Estimated by a model fitted to DFT

We ran ML-r2SCAN+rVV10 on MoC(10-10)/Gd3BiO3(100) (remark: this method failed a lab check: work of separation) and found that its work of separation is 2.49 J m-2. We ran ML-r2SCAN+rVV10 on NbO(110)/cubic C(100) (remark: this method failed a lab check: work of separation) and found that its work of separation is 3.1 J m-2. We ran ML-r2SCAN+rVV10 on Ca2Sn(100)/ZrGeO4(001) and found that its work of separation is 1.17 J m-2. When the V(110)/α-MoB-structured MoB(112) interface is calculated with ML-r2SCAN+rVV10 (remark: this method has passed no lab check, and failed one on pairs that react), the work of separation is 5.38 J m-2. We ran ML-r2SCAN+rVV10 on Sc3InN(110)/Cu2O(110) (remark: this method failed a lab check: work of separation) and found that its work of separation is 3.93 J m-2. When P63/mmc CuScO2(10-10) on F-43m SiGe(110) is calculated with ML-r2SCAN+rVV10, the work of separation is 1.02 J m-2. When P63/mmc InSe(0001) on P-3m1 Mg3Sb2(0001) is calculated with ML-r2SCAN+rVV10, the work of separation is 0.37 J m-2. When I4/mmm ZrH2(101) on F-43m InSb(100) is calculated with ML-r2SCAN+rVV10 (remark: this method failed a lab check: work of separation), the work of separation is 1.18 J m-2. When Pnma PtSi(101) on Fd-3m PrPt2(110) is calculated with ML-r2SCAN+rVV10, the work of separation is 3.1 J m-2. We ran ML-r2SCAN+rVV10 on KLuS2(0001)/Cu2CdSiSe4(010) and found that its work of separation is 0.38 J m-2. We ran ML-r2SCAN+rVV10 on I-42d CuInTe2(001) on Pnnm In4Te3(010) and found that its work of separation is 0.6 J m-2. When F-43m AlSb(110) on Pnma YFeO3(001) is calculated with ML-r2SCAN+rVV10, the work of separation is 1.35 J m-2. We ran ML-r2SCAN+rVV10 on InS(101)/OsAs2(010) and found that its work of separation is 1 J m-2. We ran ML-r2SCAN+rVV10 on Al(110)/Cu3VSe4(110) (remark: this method failed a lab check: work of separation) and found that its work of separation is 1 J m-2. We ran ML-r2SCAN+rVV10 on PtSe2(0001)/PbF2(111) (remark: this method failed a lab check: work of separation) and found that its work of separation is 0.31 J m-2. When FeNi3(111)/LaCu2(0001) is calculated with ML-r2SCAN+rVV10, the work of separation is 3.46 J m-2. We ran ML-r2SCAN+rVV10 on Ca(111)/LaNbO4(110) (remark: this method failed a lab check: work of separation) and found that its work of separation is 1.01 J m-2. We ran ML-r2SCAN+rVV10 on Ti3SiC2(0001)/Ru2Si(001) and found that its work of separation is 5.01 J m-2. We ran ML-r2SCAN+rVV10 on Pnma CoB(001) on P63/mmc Hf2S(0001) and found that its work of separation is 5.02 J m-2. We ran ML-r2SCAN+rVV10 on Co2FeSi(110)/Sb2Se3(101) (remark: this method failed a lab check: work of separation) and found that its work of separation is 1.77 J m-2. We ran ML-r2SCAN+rVV10 on Mg(0001)/BaMgF4(010) (remark: this method failed a lab check: work of separation) and found that its work of separation is 0.33 J m-2. When I4/mmm Ca4As2O(001) on P3121 Te(10-10) is calculated with ML-r2SCAN+rVV10, the work of separation is 0.78 J m-2. We ran ML-r2SCAN+rVV10 on Zr3O(0001)/TiSb2(110) and found that its work of separation is 3.61 J m-2. We ran ML-r2SCAN+rVV10 on the Pt(111)/CuAl2-structured Ta2Si(101) interface (remark: this method has passed no lab check, and failed one on pairs that react) and found that its work of separation is 5.17 J m-2. When Mo3Al2C(110)/Ca3SiO(001) is calculated with ML-r2SCAN+rVV10 (remark: this method failed a lab check: work of separation), the work of separation is 1.84 J m-2. We ran ML-r2SCAN+rVV10 on NbAs(001)/YPtSb(110) (remark: this method failed a lab check: work of separation) and found that its work of separation is 3.03 J m-2. We ran ML-r2SCAN+rVV10 on Cmcm LaRh(001) on Pmc21 ScAlN2(100) [wurtzite (11-20)] (remark: this method failed a lab check: work of separation) and found that its work of separation is 1.9 J m-2. We ran ML-r2SCAN+rVV10 on LiPd(0001)/Pd3Sn(111) and found that its work of separation is 2.85 J m-2. When Co2AlSi2(0001)/Rh(110) is calculated with ML-r2SCAN+rVV10, the work of separation is 4.78 J m-2. We ran ML-r2SCAN+rVV10 on trigonal SiO2(10-10)/Na2PtO2(011) and found that its work of separation is 2.7 J m-2. When KSmS2(10-14)/SnSe(010) (Cmcm) is calculated with ML-r2SCAN+rVV10, the work of separation is 0.52 J m-2. When ScB2(11-20)/BaI2(100) is calculated with ML-r2SCAN+rVV10 (remark: this method failed a lab check: work of separation), the work of separation is 0.55 J m-2.